- UPr₄N₅ (001) surface [I4/m, no. 87]: ML-r²SCAN work function 1.8 eV
- Zn₂AlFeCo (11-20) surface [P3m1, no. 156]: an ML model of the study of adsorption in HSE06+D4 (starting from r2SCAN's structures) adsorption energy of H by HSE06+D4 -0.7 eV
- Sn₂Zn₂AsP₃ [C2, no. 5]: ML-DD-RSH-CAM with spin-orbit coupling estimated band gap 1.4 eV
- Rb2TcI6 [Fm-3m]: ML-r2SCAN+rVV10 hole mass 1.0 m_e
- amorphous Bi64Te36 oxide: ML-r²SCAN (remark: a learned potential made the glass) static dielectric constant 27
- LaInO3 [Pnma], interstitial La, in the growth that favours it most: ML-r2SCAN with HSE06 band edges (remark: further charges may be stable) formation energy with Fermi level in mid gap 5.2 eV
- Ru3Ag on amorphous HfO2 with 4.5 O/nm² between them: ML-r²SCAN (remark: a learned potential made the glass) unrelaxed work of separation 2.3 J/m²
- Ni₆Ca₂As₅ (201) surface [C2/m, no. 12]: ML-r2SCAN+rVV10 work function 4.0 eV
- TeO₂ [R-3m, no. 166], iodine atom occupying a tellurium lattice site: ML-HSE06 (remark: further charges may be stable) transition level above valence band (+1/0) 1.9 eV
- RbGa4Ge [Pmn21]: ML-r²SCAN mean linear thermal expansion at 300 K 20 ppm/K
- Sm on c-BN(110): ML-r2SCAN with HSE06 band edges (remark: this method failed a lab check; 4f levels left out) electron barrier 2.7 eV
- BaBiS2 [P4/nmm], (001) surface: ML-r²SCAN surface energy 0.3 J/m²
- cubic TmAu(100)/tetragonal AlInAs₂(100) [zincblende (110)], lattice match 4: ML-r2SCAN+rVV10 with HSE06 band edges (remark: this method failed a lab check; 4f levels left out) electron barrier 0.5 eV
- IrRuLaB₂ [I-4m2, no. 119]: ML-r²SCAN estimated band gap 0.0 eV
- monolayer PdSe2 on Pd(100): ML-r2SCAN+rVV10 unrelaxed work of separation 1.9 J/m²
- amorphous Ti53P26La21 oxide: ML-r2SCAN with HSE06's shift (remark: a learned potential made the glass; this method failed a lab check) estimated Tauc gap 4.3 eV